# Estimates from a network trained on simulations for possibly hypothetical materials

## amorphous Si67Mg27Ti6 oxynitride with 37% N
ML-DFT-r2SCAN results
remark: a learned potential made the glass
estimated electronic gap counting tail states: 2.30 eV

## AsTa in I41md, no. 109, (0 0 1)-oriented surface
ML-DFT-r2SCAN results
OOH adsorption energy (r2SCAN): 1.63 eV

## InO3Rh2 in P-3m1, no. 164, (0001)-oriented surface
ML-DFT-r2SCAN results
meta-GGA (r2SCAN) adsorption energy for *O: 1.49 eV

## Sb in R-3m, no. 166, Bi in dilute solid solution
ML-r²SCAN+rVV10 results
enthalpy of solution from the pure element: 0.19 eV

## In(101) on LiCl(001) (rock salt structure)
ML-r²SCAN+rVV10 with HSE06 band edges results
electron injection barrier: 3.65 eV

## Ni3SiV6 in P21/m, no. 11, (0 0 1)-oriented surface
ML-DFT-r2SCAN results
E_vac − E_F: 4.44 eV

## GeO1.71N0.19/GaAs stack
ML-r²SCAN with hybrid band edges results
remark: a learned potential made the glass; this method failed a lab check
conduction band offset (barrier for electrons): 0.68 eV

## single-layer GeS/HfTe2 interface
ML-r²SCAN+rVV10 results
unrelaxed W_sep: 0.27 J/m²